MgLaNaSeO6 in P21/m was studied in ML-r2SCAN, where its cohesive energy Ec equals 4.84 eV atom⁻¹.
LaPtAuAl2 in P4/nmm was studied in ML-r2SCAN, where its cohesive energy Ec equals 5.08 eV atom⁻¹.
Within ML-r2SCAN, RuIr4Sr2Ge3 in I4/mmm is found to have a cohesive energy Ec of 5.54 eV atom⁻¹.
TiHf3O6 in C2/m was studied in ML-r²SCAN+rVV10, where its cohesive energy Ec equals 7.55 eV atom⁻¹.